According to ML-r2SCAN with HSE06 band edges, VPt deposited on InGaAs2(001) (remark: this method failed a lab check) has an electron barrier of 0.02 eV.
According to ML-r2SCAN with HSE06 band edges, ScB12 deposited on β-Ga2O3(100) (remark: this method failed a lab check) has an electron barrier of 0.11 eV.
At the ML-r2SCAN with HSE06 band edges level, Nb3Pb deposited on AlGaN2(0001) (remark: this method failed a lab check) shows an electron barrier of 1.28 eV.
According to ML-r2SCAN with HSE06 band edges, Ni2B deposited on CdTe(001) (remark: this method failed a lab check) has an electron barrier of 0.49 eV.
According to ML-r2SCAN with HSE06 band edges, ScCo on N-terminated diamond(110) (remark: this method failed a lab check) has an electron barrier of 2.65 eV.
According to ML-r2SCAN with HSE06 band edges, PdSn3 on AlN(10-10) (remark: this method failed a lab check) has an electron barrier of 2.71 eV.
According to ML-r2SCAN with HSE06 band edges, TaNi2 deposited on Ge(110) (remark: this method failed a lab check) has an electron barrier of 0.52 eV.
According to ML-r2SCAN with HSE06 band edges, YIr deposited on SiGe(110) (remark: this method failed a lab check) has an electron barrier of 0.58 eV.
At the ML-r2SCAN with HSE06 band edges level, YSi on H-terminated diamond(110) (remark: this method failed a lab check) shows an electron barrier of 4.01 eV.
According to ML-r2SCAN with HSE06 band edges, YGe deposited on GaN(000-1) (remark: this method failed a lab check) has an electron barrier of 0.73 eV.
According to ML-r2SCAN with HSE06 band edges, PtSn4 deposited on Si(001) (remark: this method failed a lab check) has an electron barrier of 0.63 eV.
At the ML-r2SCAN with HSE06 band edges level, Zr2Pd deposited on β-Ga2O3(-201) (remark: this method failed a lab check) shows an electron barrier of -0.27 eV.